Rough figures, taken from calculations and perturbed at random.

This section concerns a (20-23) Ru GB with O solute in interstitial void 3, whose segregation energy normalized by the number of defects in approximate r2SCAN is about -1.13 eV.
With the approximate r2SCAN (VASP, on a learned potential's structure, cutoff ev: 450, mesh ang: 32, semicore: True) functional, the segregation energy normalized by the number of defects for a (10-15) Ru GB with S solute in interstitial void 2 works out to -2.1 eV.
Entry for a Σ3(111) grain boundary in W with S for its tight atom, in a 2-fold cell: approximate r2SCAN (Ansatz, on a learned potential's structure, mesh ang: 24) segregation energy normalized by the number of defects = about -2.18 eV.
Approximate r2SCAN (Ansatz, on a learned potential's structure, grain ang: 14, mesh ang: 32, relaxed ang: 10) segregation energy normalized by the number of defects for the Mo Σ5(210) GB with interstitial O (site 1), interstitial S (site 2) and a vacancy (expanded site) in a 2× supercell: -1.9 eV.
Going by approximate r2SCAN (Ansatz), the segregation energy normalized by the number of defects for the Co Σ3(111) GB with N substituting for Co at the tight site in a 4× supercell should be 0.48 eV.
What does approximate r2SCAN give for the segregation energy normalized by the number of defects of a Σ7(123) grain boundary in W with H in hole 2? about -1.00 eV.
The segregation energy normalized by the number of defects that approximate HSE06 (Ansatz, on a learned potential's structure, mesh ang: 32) assigns to the Cu Σ3(111) GB with O substituting for Cu at the tight site in a 7× supercell is 0.78 eV.
For reference, the approximate r2SCAN segregation energy normalized by the number of defects for the N-doped W Σ9(114) grain boundary (interstitial site 1) is -2.1 eV.
When the Cu Σ3(111) GB with O substituting for Cu at the tight site in a 7× supercell is treated with approximate r2SCAN (Ansatz, on a learned potential's structure, grain ang: 15, mesh ang: 50, relaxed ang: 10), the segregation energy normalized by the number of defects is 0.48 eV.
